Estimates, from a fitted model

Columns: ML-estimated Vickers hardness H_V [gigapascals]; ML-estimated room-temperature thermal conductivity [W m⁻¹ K⁻¹]
TmAlO3 (Pnma) = 12 6.9
Ta0.83V0.17C = 35 25.2
VNaTe2S2 = 1.2 0.92
Sr2Li0.99Ni0.01InGe2 = 3.1 1.26
GaBaAgS3 = 2.2 0.71
Pt4.68Rh1.32 = 0.8 54
Os0.5Co0.5 = 4.7 66
CuTm2C4 = 9 15.3
DyInPt2 = 4.5 23.0
C6Cu0.36H5.64 = 1.9 4.64
LaAl1.1Si0.9 = 4.7 3.71
Nb0.83Mo0.17C = 24 30.8
Ni1.0296Co0.0104Si1.93 (Fm-3m) = 10 43.8
Hf0.2Ta0.8Nb = 1.9 26.1
RbTa6Se8 = 3.5 1.77
MnFeCoNiW = 3.1 19.6
YAu4Mn (F-43m) = 3.3 15.4
Ge3N = 7.6 19.5
PbS2 = 1.6 1.46